# Properties predicted by machine learning for materials that may not exist

cubic BaSnO3(100) covered by orthorhombic Na2PtO2(001) by ML-r²SCAN+rVV10 (remark: this method failed a lab check) -> ideal work of separation 1.82 J/m2
ordered CaSi0.5Sn3Ge0.5Pd2 (P21/m, no. 11), (10-1) face by ML-DFT-r2SCAN -> *H2O adsorption energy ΔE from r2SCAN -0.68 eV
AuP10 (P-1, no. 2), (001) face, from the bulk band edges by ML-DFT-HSE06 -> ionization potential (IP) 5.48 eV
Y5Ge3 on ZnO(10-10) by ML-r²SCAN with HSE06 band edges (remark: this method failed a lab check) -> n-type Schottky barrier -0.25 eV
glassy Al0.72Ge0.15W0.13O1.77 by ML-r²SCAN+rVV10 (remark: a learned potential made the glass) -> Young's modulus of elasticity 115 GPa
Al4SiSe4 (I-4, no. 82) by ML-HSEsol -> static dielectric constant κ 8.8
Sc2Bi3Te4Pd6 (Ia-3d, no. 230) by ML-HSE06 with spin-orbit coupling -> estimated energy band gap 0.00 eV
glassy Zn0.65Ge0.2W0.12Al0.03O1.455 by ML-r²SCAN+rVV10 (remark: a learned potential made the glass) -> Young's modulus of elasticity 78 GPa
AgHg2InTe4 (Cm, no. 8), (11-1) face by ML-r²SCAN+rVV10 -> specific surface energy 0.31 J/m2
C5H8N2S (Cmcm) by ML-DFT-HSE06 -> estimated energy band gap 3.91 eV
monolayer GeSe contacted by Bi(0001) by ML-r²SCAN+rVV10 with HSE06 band edges (remark: this method failed a lab check) -> n-type Schottky barrier 0.96 eV
amorphous Sb93Al7 oxide by ML-DFT-r2SCAN (remark: a learned potential made the glass) -> formation energy E_f -1.84 eV per atom
two-layer TaNiTe3 by ML-r²SCAN+rVV10 (remark: this method failed a lab check) -> W_sep 0.351 J/m2
EuSnP (P4/nmm, no. 129) by ML-r²SCAN+rVV10 -> rigidity modulus 31.2 GPa
TiMnPd4 (F-43m, no. 216), (100) face by ML-DFT-r2SCAN -> electron work function 4.50 eV
AcLaNiGeO6 (Cm, no. 8), (Ni_Ge + Ge_Ni) defect complex, charge: 0 by ML-r²SCAN+U -> E_f (close antisite pair) 0.71 eV